compound & symmetry & method & maximum spin moment within an atomic sphere [Bohr magnetons] \\
\hline
gallium molybdenum tantalum oxide GaMoTaO6 & P42nm, tetragonal & ML-r2SCAN & 0.97 \\
cesium ruthenium fluoride Cs2RuF6 & P-3m1, trigonal & ML-r2SCAN & 1.15 \\
NpSn3 intermetallic & Cmcm, orthorhombic & ML-r²SCAN+rVV10 & 3.86 \\
Fe3Pd2Au intermetallic & C2/m, monoclinic & ML-r2SCAN & 3.24 \\